Neural-network predictions.

[an ML model of a dielectric-dependent hybrid + spin-orbit coupling] Ba0.5Sr0.5Hf0.5Sn0.5O3/SrZrO3 interface on PbZr0.5Hf0.5O3(001) (remark: this method failed a lab check): valence band lineup (Ba0.5Sr0.5Hf0.5Sn0.5O3 measured from SrZrO3) = -0.08 eV
[ML-HSE06] Ni5Zr3CeF26 [P-1, no. 2]: predicted band gap = 2.79 eV
[ML-r²SCAN+rVV10 with HSE06 band edges] cubic ZrIr3(100)/tetragonal AlGaAs2(100) [zincblende (110)] Schottky contact (remark: this method failed a lab check): Schottky barrier Φn = 0.82 eV
[ML-r²SCAN+rVV10] GaScS3 [Cmc21, no. 36], evaluated at temperature T = 300 K: lattice contribution to thermal conductivity in the isotopically pure limit = 8.9 W m-1 K-1
[ML-r²SCAN+rVV10] Cmc21 Si2N2O(110) on Fm-3m VN(100) (remark: this method failed a lab check): work per unit area to separate the interface into two free surfaces = 1.90 J/m^2
[ML-r²SCAN with HSE06 band edges] Hf2ON2 [P1, no. 1], carbon-for-nitrogen substitution (C_N) (remark: further charges may be stable): charge-state transition level (0/+) referenced to the VBM = 0.83 eV
[ML-r²SCANh] Sr3In3TaGe2O14 [P321]: predicted band gap = 4.42 eV
[ML-r2SCAN] AlPd2O6 [Pbcn, no. 60]: K0 = 221 GPa
[ML-r²SCAN+rVV10] amorphous (In2O3)0.351(ZnO)0.392(SnO2)0.257 (remark: a learned potential made the glass): energy of formation from the elements = -1.72 eV atom⁻¹
[ML-r2SCAN] NbRh/β-Ga2O3(001) Schottky junction: energy per unit interface area = -0.03 J/m^2
[ML-r²SCAN+rVV10 with HSE06 band edges] PdS2 monolayer/Sn(101) interface (remark: this method failed a lab check): Schottky barrier Φn = 0.49 eV
[ML-r²SCAN+rVV10] Ru(0001)–TiSi-terminated Ti5Si3(0001) (Mn5Si3 type) interface (remark: this method failed a lab check): reversible work per unit area to separate the interface into two free surfaces = 4.69 J/m^2